A fitted model's guesses for known or invented materials (not first-principles results).

We ran ML-r2SCAN+rVV10 on Li2Ti3Al2Tl4S18 [Amm2] and found that its average electron effective mass is 2.13 m_0. When S10H6Pt6N2Ca [P-4b2] is calculated with ML-r2SCAN+rVV10, the average electron effective mass is 0.56 m_0. When YbSiF7 [P21, No. 4] is calculated with ML-DFT-r2SCAN, the average electron effective mass is 38 m_0. When Ca2NiP2O8 [P-1, No. 2] is calculated with ML-DFT-r2SCAN, the average electron effective mass is 23.7 m_0. We ran ML-r2SCAN+rVV10 on C12H16Cl4As2Pd [C2/m, No. 12] and found that its average electron effective mass is 3.6 m_0. We ran ML-DFT-r2SCAN on BaMg6O(PO4)4 [R-3m] and found that its average electron effective mass is 0.50 m_0. When GeSi8C9 [I-4m2, No. 119] is calculated with ML-DFT-r2SCAN, the average electron effective mass is 0.34 m_0. We ran ML-r2SCAN+U on C12H17N3O2 [P-1, No. 2] and found that its average electron effective mass is 6.7 m_0.